Within an ML model of a dielectric-dependent hybrid + SOC, the SrHf<sub>0.5</sub>Ti<sub>0.5</sub>O<sub>3</sub>/K<sub>0.5</sub>Na<sub>0.5</sub>SbO<sub>3</sub> interface on SrTiO<sub>3</sub>(001) (remark: this method failed a lab check) is found to have a CBM of the second layer relative to the first layer of -2.99 eV.

P-4m2 Ga2AsP(112) [zincblende (110)] on C2/c Nb2O5(100) was studied in ML-r²SCAN+rVV10 with HSE06 band edges, where its VBM of the film relative to the substrate equals 3.26 eV.

Se<sub>P</sub> in zinc diphosphide (ZnP<sub>2</sub>) (P2<sub>1</sub>/c) was studied in ML-HSE (remark: further charges may be stable), where its donor level (+/0) above E<sub>v</sub> equals 0.71 eV.

ScZrF7 (Imm2) was studied in ML-r²SCAN, where its bulk modulus K equals 77 GPa.